Task: estimate the ML-r2SCAN result for a (100) slab of Mg(OH)F (#62) (from the bulk band edges).
Answer: ionisation energy 6.87 eV

Q: What does ML-r2SCAN give for the (011) surface of Al3CrIr4Rh10 (Pmm2)?
A: The surface energy γ is 2.47 J m⁻².

Task: estimate the ML-r²SCAN+rVV10 result for amorphous Si52Ta26Al22 oxide (remark: a learned potential made the glass).
Answer: formation energy E_f -2.99 eV per atom

Q: What does ML-r2SCAN give for Ti2NiBi2Sb2Pt3 (#25)?
A: The shear modulus μ is 44.3 GPa.

Q: What does ML-r²SCAN+rVV10 give for a-Ca0.52Ti0.33Si0.15O1.48 (remark: a learned potential made the glass)?
A: The elastic modulus (E) is 81 GPa.

Task: estimate the ML-r2SCAN result for Sr7AcY14TaO32 (#63).
Answer: shear modulus μ 62 GPa

Q: What does ML-PBEsol give for SmNb2FeB4Rh4 (#12)?
A: The bulk elastic modulus is 234 GPa.

Q: What does ML-PBEsol give for YScSe6 (#63)?
A: The bulk elastic modulus is 48.4 GPa.

Task: estimate the ML-r2SCAN result for Cu3Ru4O12 (#204).
Answer: formation energy per atom -1.04 eV per atom

Q: What does ML-r²SCAN+rVV10 with HSE06 band edges give for the PdAs2 (110) [Pa-3]/BaSnO3 (110) [Pm-3m] contact, lattice match 2 (remark: this method failed a lab check)?
A: The Schottky barrier Φ_n is -0.27 eV.

Q: What does ML-r2SCAN give for the (01-1) surface of Na8Ca2Zr26N39 (P1)?
A: The WF is 3.91 eV.

Task: estimate the ML-r²SCAN+rVV10 result for Ru (0001) [P63/mmc] deposited on ZnS (110) [F-43m] (remark: this method failed a lab check).
Answer: work of separation 1.92 J m⁻²

Q: What does an ML model of a dielectric-dependent hybrid + spin-orbit coupling give for the AgSbO3–SrSnO3 heterointerface on SrTiO3(001) (remark: this method failed a lab check)?
A: The hole barrier from the first layer into the second layer is 1.33 eV.

Task: estimate the ML-r2SCAN result for TiTa6Ru2 (#12).
Answer: shear modulus μ 95 GPa

Task: estimate the ML-r²SCAN with HSE06 band edges result for Yb3Ge5 on AlGaN2(000-1) (remark: this method failed a lab check).
Answer: Schottky barrier Φ_n 2.36 eV

Task: estimate the ML-r2SCAN result for amorphous yttrium aluminum oxynitride (Al/(Y+Al) = 0.46, N/(N+O) = 0.48) (remark: a learned potential made the glass).
Answer: total dielectric constant (electronic + ionic) 16.4